GdTe (Fm-3m, #225); ML-GGA-PBEsol; formation energy: -1.40 eV/atom